Machine-learning estimates, not calculations

Compound & Functional & Remark & Work of separation [J/m²] \\
\hline
Pm$\bar{3}$m ThRh$_{3}$(110)/Fd$\bar{3}$m ZrMo$_{2}$(100) interface & ML-predicted r²SCAN+rVV10 & - & 5.23 \\
Pm$\bar{3}$m BaNbO$_{3}$(110)/Fd$\bar{3}$m ScNi$_{2}$(111) interface & ML-predicted r²SCAN+rVV10 & - & 2.13 \\
Na(110)/baddeleyite-type HfO$_{2}$(111) interface & ML-predicted r²SCAN+rVV10 & this method failed a lab check: a work of adhesion's change between two substrates & 0.68 \\
Im$\bar{3}$m Mo(111)/R$\bar{3}$m SrUO$_{4}$(01$\bar{1}$2) interface & ML-predicted r²SCAN+rVV10 & this method failed a lab check: work of separation & 2.27 \\
Cmcm HfSi$_{2}$(001)/Cmc2$_{1}$ Rb$_{2}$S$_{3}$(010) interface & ML-predicted r²SCAN+rVV10 & this method failed a lab check: work of separation & 1.47 \\
Fm$\bar{3}$m Co$_{2}$MnSi(110)/Fm$\bar{3}$m VN(100) interface & ML-predicted r²SCAN+rVV10 & - & 2.44 \\
Co(0001) on LiCl(110) (rock salt structure) & ML-predicted r²SCAN+rVV10 & this method failed a lab check: a work of adhesion's change between two substrates & 0.62 \\
P6$_{3}$mc MoN(10$\bar{1}$0)/Fm$\bar{3}$m Rb$_{2}$S(110) interface & ML-predicted r²SCAN+rVV10 & this method failed a lab check: work of separation & 0.85 \\
I4/mmm VNi$_{3}$(112)/P$\bar{3}$m1 Sb$_{2}$Te(0001) interface & ML-predicted r²SCAN+rVV10 & - & 1.98 \\
P63/mmc Ta2AlC(0001) on C2/c SrAl4O7(100) & ML-predicted r²SCAN+rVV10 & this method failed a lab check: work of separation & 1.86 \\
Im-3m Li(110) on I4/m Nb5Te4(110) & ML-predicted r²SCAN+rVV10 & - & 1.18 \\
I4$_{1}$/amd Mo$_{2}$N(101)/Fm$\bar{3}$m GeTe(110) interface & ML-predicted r²SCAN+rVV10 & this method failed a lab check: work of separation & 2.7 \\
Im$\bar{3}$m V(110)/P6$_{2}$22 NbSi$_{2}$(10$\bar{1}$1) interface & ML-predicted r²SCAN+rVV10 & - & 4.6 \\
I4/mcm Mo$_{5}$Ge$_{3}$(110)/I4/mcm Mo$_{2}$B(211) interface & ML-predicted r²SCAN+rVV10 & - & 4.41 \\
P$\bar{3}$1c Ti$_{6}$O(0001)/Pm$\bar{3}$m YPd$_{3}$(111) interface & ML-predicted r²SCAN+rVV10 & - & 4.22 \\
Be(0001)/polar orthorhombic hafnia-type HfO$_{2}$(110) interface & ML-predicted r²SCAN+rVV10 & this method failed a lab check: a work of adhesion's change between two substrates & 1.57 \\
R$\bar{3}$c Al$_{2}$O$_{3}$(0001)/R$\bar{3}$m Cs$_{2}$O(0001) interface & ML-predicted r²SCAN+rVV10 & - & 1.23 \\
Pm-3m NbO(110) on F-43m InAs(110) & ML-predicted r²SCAN+rVV10 & this method failed a lab check: work of separation & 2.04 \\
Cmcm CaAg(001)/P6$_{3}$/mmc Cd(0001) interface & ML-predicted r²SCAN+rVV10 & - & 1.45 \\
TiAl₃(001)/Cu₂ZnGeS₄(001) interface & ML-predicted r²SCAN+rVV10 & this method failed a lab check: work of separation & 2.15 \\
I4/mcm W$_{5}$Si$_{3}$(101)/P4$_{2}$/mnm Bi$_{2}$MgO$_{6}$(101) interface & ML-predicted r²SCAN+rVV10 & this method failed a lab check: work of separation & 5.18 \\
I4/mmm K$_{2}$HgO$_{2}$(001)/I$\bar{4}$ Cu$_{2}$ZnSnSe$_{4}$(100) interface & ML-predicted r²SCAN+rVV10 & - & 0.28 \\
Fm$\bar{3}$m VN(100)/P4/mbm Ta$_{3}$B$_{2}$(100) interface & ML-predicted r²SCAN+rVV10 & - & 3.3 \\
P31c Si$_{3}$N$_{4}$(10$\bar{1}$0)/C2/c BiO$_{2}$(100) interface & ML-predicted r²SCAN+rVV10 & - & 1.9 \\
P213 PtAl(110) on P4/mcc NbTe4(110) & ML-predicted r²SCAN+rVV10 & - & 1.38 \\
I4/mmm NbGa$_{3}$(001)/P6$_{3}$/mmc Ru(10$\bar{1}$1) interface & ML-predicted r²SCAN+rVV10 & - & 4.82 \\
CuAu(101)/Sc-terminated ScB$_{2}$(0001) interface & ML-predicted r²SCAN+rVV10 & this method has passed no lab check, and failed one on pairs that react & 3.44 \\
Pm$\bar{3}$m LaMg(111)/P6$_{3}$/mmc V$_{2}$AlC(0001) interface & ML-predicted r²SCAN+rVV10 & - & 2.81 \\
Ag₃Sn(100)/Cs₂PtCl₆(111) interface & ML-predicted r²SCAN+rVV10 & this method failed a lab check: work of separation & 0.41 \\
Pmmn TaNi3(001) on Pm-3m BaMoO3(111) & ML-predicted r²SCAN+rVV10 & - & 3.23 \\
R$\bar{3}$ NiTiO$_{3}$(10$\bar{1}$1)/P3$_{1}$21 BeF$_{2}$(10$\bar{1}$0) interface & ML-predicted r²SCAN+rVV10 & - & 1.78 \\
Fm$\bar{3}$m La(111)/Im$\bar{3}$m Nb(111) interface & ML-predicted r²SCAN+rVV10 & - & 2.82 \\